ML-r²SCAN gives La3Ta on amorphous Al2O3 (remark: a learned potential made the glass; this method failed a lab check) an effective gate work function φm,eff of 3.40 eV. ML-r²SCAN predicts that a-ZrO2 covered by Mo3Pd (remark: a learned potential made the glass; this method failed a lab check) has an effective gate work function φm,eff of 4.15 eV.